Q: What does an ML model of the study of adsorption in HSE06+D4 (starting from r2SCAN's structures) give for orthorhombic CaMg5Sn6(012) surface (#71)?
A: The adsorption energy of CH3 by HSE06+D4 is 0.54 eV.

Q: What does ML-r2SCAN+rVV10 give for monoclinic PSe2 (#4)?
A: The energy of formation is -0.03 eV/atom.

Task: estimate the ML-r²SCAN result for HfSc2Ni (P4/mmm).
Answer: shear modulus 42.8 GPa

Task: estimate the ML-r²SCAN result for cubic Ag2Sb2Te (#200).
Answer: energy of formation 0.04 eV/atom